Estimates, from a fitted model

For each compound: ML-estimated band gap [electronvolts]; ML-estimated Debye temperature [kelvin]
Tl$_{0.85}$In$_{0.8}$Sn$_{0.15}$Se$_2$: 1.74 148
CuBiSBr$_2$: 1.13 173
RbMg$_2$H$_3$P$_2$O$_8$F$_2$ (No. 12): 7.78 483
Cr3Pb4ClO8: 2.04 285
RbSnPS4: 2.64 187
Tb$_{0.7}$Nd$_{0.3}$PO$_4$: 7.58 480
HGa$_2$: 1.59 300
ZnCrO$_4$: 2.31 435
Ce$_{0.92}$Ho$_{0.08}$O$_2$: 3.17 449
NiH$_{12}$Au$_2$C$_4$N$_8$: 3.42 220
Sr$_{0.15}$La$_{0.85}$FeO$_3$: 2.29 475
Ge$_{0.98}$Si$_{0.02}$Te$_2$: 0.39 160
Nb$_{0.04}$Pb$_{0.96}$O$_2$: 1.78 300
Sr$_3$Ag$_3$Ge$_2$As$_3$S$_{13}$: 2.30 246
S$_{0.7}$Se$_{0.3}$: 2.29 162
Cs$_2$Ca$_4$Ir$_2$O$_9$: 0.82 306
BaCsP$_3$O$_9$: 7.41 303
Ge$_{0.9}$As$_{0.1}$: 0.67 316
Al$_{0.85}$Ga$_{0.15}$HO$_2$: 7.24 879
Na$_{1.75}$K$_{0.25}$PtSe$_{10}$: 1.49 173
Sr$_3$Sb$_2$S$_7$: 2.06 238
EuMn$_2$P$_{1.95}$As$_{0.05}$: 0.63 316
LuIn$_3$S$_{5.88}$Te$_{0.12}$: 1.43 253
Zr$_{0.33}$Ti$_{0.67}$Se$_2$: 0.18 226
Co$_3$Fe$_2$As$_3$O$_{12}$: 2.70 403
SrGaGeH: 0.76 334
BaCu1.6Li0.4SnS4: 1.97 276
SnSe$_{0.5}$S$_{0.5}$: 0.96 201
ClPCu$_6$Se$_5$: 1.71 228
Dy$_2$Ca$_2$Cu$_5$O$_{10}$: 1.38 400
Na0.8Ag0.2AsSe2: 1.77 186
In1.7Cu0.3Se2.9: 1.17 194